Approximate values from a learned model for known or invented materials (not simulated directly)

We ran ML-r2SCAN on the (010) surface of ZnGa2GeAsP3 (Cm) and found that its ionisation energy is 5.4 eV. When the (110) surface of ZrO2 (Pbcn) is calculated with ML-r²SCAN+U, the ionisation energy is 6.6 eV. When the (10-13) surface of Sr3ZnSb2O9 (P-3m1) is calculated with ML-r2SCAN, the ionisation energy is 5.7 eV. We ran ML-r2SCAN on the (100) surface of Bi4Ga2O9 (C2/c) and found that its ionisation energy is 5.2 eV. When a (010)-oriented surface of S1 Te2 Y2 (C2/m, #12) is calculated with ML-r2SCAN, the ionisation energy is 5.2 eV. When the (1-11) surface of HfReO4 (P-1) is calculated with ML-r2SCAN, the ionisation energy is 5.1 eV. We ran ML-r²SCAN+rVV10 on a (001)-oriented surface of Hf1 Mo2 O6 Se12 W4 Zr2 (P-1, #2) and found that its ionisation energy is 5.5 eV. We ran ML-r²SCAN+rVV10 on a (110)-oriented surface of Ba1 Ca1 Hf1 O6 Zr1 (F-43m, #216) and found that its ionisation energy is 6.0 eV. We ran ML-r2SCAN on a (101)-oriented surface of I3 K1 Sr1 (Pnma, #62) and found that its ionisation energy is 6.2 eV. We ran ML-r²SCAN+rVV10 on a (110)-oriented surface of B2 O2 S1 (I4<sub>1</sub>/amd, #141) and found that its ionisation energy is 6.8 eV. We ran ML-r²SCAN+rVV10 on the (20-21) surface of P2O3 (P321) and found that its ionisation energy is 6.1 eV. We ran ML-r²SCAN+rVV10 on a (20-1)-oriented surface of Cs1 Te1 (C2/m, #12) and found that its ionisation energy is 3.1 eV. When a (001)-oriented surface of Bi2 Nb1 O12 Rb3 V2 (C2/c, #15) is calculated with ML-r2SCAN, the ionisation energy is 5.7 eV. We ran ML-r²SCAN+rVV10 on a (102)-oriented surface of Cs1 Ge1 Se3 Y1 (P2<sub>1</sub>/m, #11) and found that its ionisation energy is 4.1 eV. When a (111)-oriented surface of Ca1 S1 (Fm-3m, #225) is calculated with ML-r²SCAN+rVV10, the ionisation energy is 4.5 eV. When a (112)-oriented surface of Ba1 Co2 O8 V2 (I4<sub>1</sub>/acd, #142) is calculated with ML-r²SCAN+U, the ionisation energy is 6.3 eV.